Fe2CoCu2PdF18 (P21/c) by ML-r2SCAN+U → phonon contribution to the Helmholtz free energy (T = 298 K) 22 meV/atom
monoclinic Sr2HgTe3 (Cc) by ML-r2SCAN+rVV10 → phonon contribution to the Helmholtz free energy (T = 298 K) -79 meV/atom
triclinic CdTl2F6 (P-1) by ML-r2SCAN+U → phonon contribution to the Helmholtz free energy (T = 298 K) -22 meV/atom
trigonal BaCd2P2 (P-3m1) by ML-r2SCAN+rVV10 → phonon contribution to the Helmholtz free energy (T = 298 K) -35 meV/atom
monoclinic zinc metavanadate (C2/m) by ML-r2SCAN+U → phonon contribution to the Helmholtz free energy (T = 298 K) 47 meV/atom
Ti2Ir2InSb (I-42d) by ML-r²SCAN → phonon contribution to the Helmholtz free energy (T = 298 K) -20 meV/atom
GdZr2O5 (Pbam) by ML-r2SCAN+U → phonon contribution to the Helmholtz free energy (T = 298 K) 32 meV/atom
orthorhombic CuAl3O5 (Pmn2_1) by ML-r2SCAN+U → phonon contribution to the Helmholtz free energy (T = 298 K) 66 meV/atom